SiO$_{2}$(100) (I-42d) covered by VH$_{2}$(111), fit 4 by ML-r2SCAN+rVV10 with HSE06 band edges (remark: this method failed a lab check) => electron barrier 3.22 eV